intermetallic Ir4Co5 (P21/m, #11), neutral vacancy on the Co sublattice, at the Co-rich extreme by ML-r²SCAN => ΔM_tot -1.2 μB
MgTeO4 (P2/c), neutral Te vacancy, Te-rich by ML-r²SCAN => ΔM_tot 0.2 μB
indium copper ruthenium iodide In14CuRuI24 (R-3, #148), neutral vacancy on the In sublattice, at the In-rich extreme by ML-r2SCAN+rVV10 => ΔM_tot 0.1 μB
Mg3RhRu (Pm-3m), neutral Ru vacancy, Ru-rich by ML-r²SCAN => ΔM_tot 0.0 μB